Estimates, from a fitted model

Columns: ML-estimated band gap [electronvolts]; ML-estimated total thermal conductivity [W/m·K]; ML-estimated Debye temperature Θ_D [K]; ML-estimated bulk modulus [GPa]
In1 O6 Rb1 Si2, 5.1 3.28 470 80
Co6 La5 O4 S7, 0.78 1.93 310 90
Y0.75Gd2.25SbO7, 4.9 1.56 460 160
Mn₀.₄Zn₀.₆GeN₂, 2.7 11.6 530 170
Nb2 S9 Sr3, 1.8 0.87 270 45
Zn₀.₇₃Co₀.₂₇Al₂Se₄, 2.7 2.36 280 49
O4 Rh2 Sr1, 1.7 5.2 420 170
Al1 In1 Se4 Tl2, 1.6 0.472 160 27
Eu1 Ge1 Se3 (Pnma, no. 62), 1.7 1.08 190 36
Al4Te3, 1.5 2.28 240 36
Bi1 Cd1 Cs1 Te3, 0.9 0.354 120 16
Ba3 N1 Nb5 O14, 2.6 1.51 430 130
NdMoH₃C₅S₀.₂₅P₀.₇₅O₈, 3.0 2.29 300 34
Ga0.9In0.1P, 2.2 23.9 420 80
LiEu₀.₆Ba₀.₄H₃, 1.8 3.11 400 38
In₀.₉Ga₀.₁As, 0.48 8.8 250 60
P3 Pd1 Sc3 Se13, 1.4 2.17 190 28
S6 Ti2 Zr1, 0.9 4.32 310 43
EuTa₁.₅P₀.₅O₆, 2.6 2.24 380 130
Zn₀.₉Cu₀.₁Te, 1.8 4.03 220 46
Al1 Bi1 Ge1 S4, 1.9 0.98 230 28
LiNi0.3Mg0.7CrF6, 4.2 2.81 510 71
Zn₀.₄Cd₀.₆SiP₂ (I4̄2d, no. 122), 2.2 10.8 400 90
Fe1 O8 Se2 V1 (Aem2, no. 39), 2.1 2.23 360 51
Ba1 F1 Se1, 2.1 1.52 230 43
La0.96Y0.04Bi2IO4, 1.9 1.24 250 67
Ag1 Se4 Si1 Sm1, 2.1 0.64 210 46
BaYb₁.₉Nd₀.₁NiO₅, 2.9 3.03 350 120
AsFeSe3, 0.78 3.13 200 31
CuSnIrS3.6O0.4, 1.0 2.18 280 90
B₀.₃C₀.₇, 1.8 60 880 140
Mo0.99Sb0.01O3, 2.9 5.9 410 48